# Machine-learning estimates

Calculations on GaSr2GeP [P21/m, No. 11] with ML-r²SCAN+rVV10 shifted to the HSE06 gap yield a linear absorption coefficient (direct transitions, 589 nm) of 36.2 per μm. With ML-r²SCAN+rVV10 shifted to the HSE06 gap, we obtain for C28H38Cl2Cu2N2As2PtS2 [P-1] a linear absorption coefficient (direct transitions, 589 nm) of 0.0 per μm. Calculations on Rb3ISe2O8 [P-3m1, No. 164] with ML-r²SCAN shifted to the HSE06 gap yield a linear absorption coefficient (direct transitions, 589 nm) of 0.0 per μm. Calculations on C8H6Te2 [P21/c] with ML-r²SCAN+rVV10 shifted to the HSE06 gap yield a linear absorption coefficient (direct transitions, 589 nm) of 0.0 per μm. Calculations on CuCdF4 (copper cadmium fluoride) [I4/mcm, No. 140] with ML-r²SCAN+U shifted to the HSE06 gap yield a linear absorption coefficient (direct transitions, 589 nm) of 0.0 per μm. Calculations on Ca3MoO5 [Cc] with ML-r²SCAN shifted to the HSE06 gap yield a linear absorption coefficient (direct transitions, 589 nm) of 2.9 per μm. With ML-r²SCAN+U shifted to the HSE06 gap, we obtain for ZnCrO5P [C2/c, No. 15] a linear absorption coefficient (direct transitions, 589 nm) of 0.0 per μm. With ML-r²SCAN+rVV10 shifted to the HSE06 gap, we obtain for Ba2ScCoSe5 (barium scandium cobalt selenide) [Cmc21, No. 36] a linear absorption coefficient (direct transitions, 589 nm) of 15.2 per μm. With ML-r²SCAN shifted to the HSE06 gap, we obtain for Y3Ge5ON9 [Pbcm, No. 57] a linear absorption coefficient (direct transitions, 589 nm) of 0.0 per μm. With ML-r²SCAN+rVV10 shifted to the HSE06 gap, we obtain for CuTiAsSe5 [P-1] a linear absorption coefficient (direct transitions, 589 nm) of 29.7 per μm. Calculations on Na2CrNb2Se6 [P-1] with ML-r²SCAN shifted to the HSE06 gap yield a linear absorption coefficient (direct transitions, 589 nm) of 19.5 per μm. With ML-r²SCAN shifted to the HSE06 gap, we obtain for Bi3LaO6 (bismuth lanthanum oxide) [R-3, No. 148] a linear absorption coefficient (direct transitions, 589 nm) of 0.0 per μm. Calculations on Li2VCl4 [I-4] with ML-r²SCAN+U shifted to the HSE06 gap yield a linear absorption coefficient (direct transitions, 589 nm) of 0.0 per μm. With ML-r²SCAN shifted to the HSE06 gap, we obtain for Li5NHBr [Imm2, No. 44] a linear absorption coefficient (direct transitions, 589 nm) of 0.0 per μm. With ML-r²SCAN+rVV10 shifted to the HSE06 gap, we obtain for Tl2Sc2ZrSe6 [C2/m] a linear absorption coefficient (direct transitions, 589 nm) of 0.6 per μm. Calculations on Sr5Sb3F13 [P63/m, No. 176] with ML-r²SCAN shifted to the HSE06 gap yield a linear absorption coefficient (direct transitions, 589 nm) of 0.1 per μm. With ML-r²SCAN+rVV10 shifted to the HSE06 gap, we obtain for Sr2SiS4 [Pnma, No. 62] a linear absorption coefficient (direct transitions, 589 nm) of 0.0 per μm. Calculations on PtGaF7 (platinum gallium fluoride) [P21/c, No. 14] with ML-r²SCAN shifted to the HSE06 gap yield a linear absorption coefficient (direct transitions, 589 nm) of 0.0 per μm. With ML-r²SCAN shifted to the HSE06 gap, we obtain for Li2BiAlSe4 [P2/m] a linear absorption coefficient (direct transitions, 589 nm) of 0.2 per μm. With ML-r²SCAN shifted to the HSE06 gap, we obtain for Bi3Ag6Tl3Te4S8 [I-4m2, No. 119] a linear absorption coefficient (direct transitions, 589 nm) of 26.4 per μm. With ML-r²SCAN shifted to the HSE06 gap, we obtain for Na3In3TiS8 [R-3m] a linear absorption coefficient (direct transitions, 589 nm) of 0.3 per μm. Calculations on Cu4O9V2 [Pnma, No. 62] with ML-r²SCAN shifted to the HSE06 gap yield a linear absorption coefficient (direct transitions, 589 nm) of 0.0 per μm. With ML-r²SCAN+rVV10 shifted to the HSE06 gap, we obtain for YCeH2I4 [P-6m2, No. 187] a linear absorption coefficient (direct transitions, 589 nm) of 0.0 per μm. With ML-r²SCAN+rVV10 shifted to the HSE06 gap, we obtain for NaYIn2F6 [R3] a linear absorption coefficient (direct transitions, 589 nm) of 0.0 per μm. With ML-r²SCAN+U shifted to the HSE06 gap, we obtain for ZnScTiO4 (zinc scandium titanium oxide) [C2/m, No. 12] a linear absorption coefficient (direct transitions, 589 nm) of 0.5 per μm. With ML-r²SCAN+U shifted to the HSE06 gap, we obtain for NiCaFeF7 (nickel calcium iron fluoride) [P2/c, No. 13] a linear absorption coefficient (direct transitions, 589 nm) of 0.0 per μm. Calculations on UFrSbO6 [Imma, No. 74] with ML-r²SCAN shifted to the HSE06 gap yield a linear absorption coefficient (direct transitions, 589 nm) of 0.0 per μm. With ML-r²SCAN shifted to the HSE06 gap, we obtain for Cs2Sr4CaI2O14 [P-4] a linear absorption coefficient (direct transitions, 589 nm) of 0.0 per μm. Calculations on C8H5F3O2 [P21/c, No. 14] with ML-r²SCAN+rVV10 shifted to the HSE06 gap yield a linear absorption coefficient (direct transitions, 589 nm) of 0.0 per μm. With ML-r²SCAN+rVV10 shifted to the HSE06 gap, we obtain for SbPSe [P-43m, No. 215] a linear absorption coefficient (direct transitions, 589 nm) of 16.9 per μm. With ML-r²SCAN+rVV10 shifted to the HSE06 gap, we obtain for C9H5N3S [P-1, No. 2] a linear absorption coefficient (direct transitions, 589 nm) of 0.0 per μm. With ML-r²SCAN+rVV10 shifted to the HSE06 gap, we obtain for Bi2NiF12 (bismuth nickel fluoride) [P-1, No. 2] a linear absorption coefficient (direct transitions, 589 nm) of 0.0 per μm.